Machine-learning estimates, not calculations

{"formula": "Fm-3m Co2FeAl(111)/Pm-3n Mo3Si(111)", "xc": "surrogate r2SCAN+rVV10", "W_sep [J m⁻²]": 5.42}
{"formula": "P6/mmm YB2(11-20) on C2/m Hf2Te(001)", "xc": "surrogate r2SCAN+rVV10", "W_sep [J m⁻²]": 1.81}
{"formula": "Zn(0001)/BaSO4(100) (baryte type) interface", "xc": "surrogate r2SCAN+rVV10", "remark": "this method failed a lab check: a work of adhesion's change between two substrates", "W_sep [J m⁻²]": 0.33}
{"formula": "P6_3/mmc Cr2AlC(10-10)/Im-3m Cr(110)", "xc": "surrogate r2SCAN+rVV10", "W_sep [J m⁻²]": 4.06}
{"formula": "P6_3/mmc Zr(0001)/Fd-3m YNi2(111)", "xc": "surrogate r2SCAN+rVV10", "W_sep [J m⁻²]": 3.29}
{"formula": "Fm-3m Ir(111)/Fm-3m Al(110)", "xc": "surrogate r2SCAN+rVV10", "W_sep [J m⁻²]": 4.99}
{"formula": "Fm-3m AgBr(110)/Pbca PdSe2(001)", "xc": "surrogate r2SCAN+rVV10", "W_sep [J m⁻²]": 0.55}
{"formula": "P6/mmm LaCu2(10-11)/P2_13 ZrOS(110)", "xc": "surrogate r2SCAN+rVV10", "remark": "this method failed a lab check: work of separation", "W_sep [J m⁻²]": 1.52}
{"formula": "P4_2/mnm Ti2N(110)/R-3c Ni3C(10-14)", "xc": "surrogate r2SCAN+rVV10", "W_sep [J m⁻²]": 5.57}
{"formula": "I4/mcm Zr2Ni(211)/Pm-3m HfIr3(100)", "xc": "surrogate r2SCAN+rVV10", "W_sep [J m⁻²]": 5.64}
{"formula": "C2/c Cu6Sn5(001)/Fm-3m Pd(110)", "xc": "surrogate r2SCAN+rVV10", "W_sep [J m⁻²]": 3.55}
{"formula": "P6/mmm ZrB2(11-20)/I4/mcm Cr5B3(001)", "xc": "surrogate r2SCAN+rVV10", "W_sep [J m⁻²]": 5.02}
{"formula": "Pm-3m MgPd(100)/Pnnm CaCl2(100)", "xc": "surrogate r2SCAN+rVV10", "remark": "this method failed a lab check: work of separation", "W_sep [J m⁻²]": 0.52}
{"formula": "Fm-3m ErAs(100)/Pm-3m RuAl(110)", "xc": "surrogate r2SCAN+rVV10", "W_sep [J m⁻²]": 2.42}
{"formula": "Pm-3m ScPt3(111)/P6/mmm SrPd5(0001)", "xc": "surrogate r2SCAN+rVV10", "W_sep [J m⁻²]": 3.61}
{"formula": "P-62m TaN(10-11)/Pm-3m ScRh3(110)", "xc": "surrogate r2SCAN+rVV10", "W_sep [J m⁻²]": 3.68}
{"formula": "Pa-3 PdSb2(110)/Fd-3m LuRh2(110)", "xc": "surrogate r2SCAN+rVV10", "W_sep [J m⁻²]": 3.08}
{"formula": "P63/mmc Zn(0001) on P-3m1 CaZn2As2(0001)", "xc": "surrogate r2SCAN+rVV10", "remark": "this method failed a lab check: work of separation", "W_sep [J m⁻²]": 0.87}
{"formula": "Fd-3m SrPd2(110) on Pm-3m NiAl(110)", "xc": "surrogate r2SCAN+rVV10", "W_sep [J m⁻²]": 2.78}
{"formula": "R-3m AgScO2(01-12)/P4_2/mnm NiF2(110)", "xc": "surrogate r2SCAN+rVV10", "W_sep [J m⁻²]": 1.45}
{"formula": "Fm-3m Co2MnSn(111) on R3m NiS(11-20)", "xc": "surrogate r2SCAN+rVV10", "W_sep [J m⁻²]": 2.93}
{"formula": "Immm V3B4(001)/Pmmn TaNi3(001)", "xc": "surrogate r2SCAN+rVV10", "W_sep [J m⁻²]": 4.88}
{"formula": "Ima2 Ba2In2O5(100)/I4/mcm RbN3(001)", "xc": "surrogate r2SCAN+rVV10", "W_sep [J m⁻²]": 1.32}
{"formula": "I4_1/amd Sn(110)/P6/mmm NdGa2(10-11)", "xc": "surrogate r2SCAN+rVV10", "W_sep [J m⁻²]": 1.65}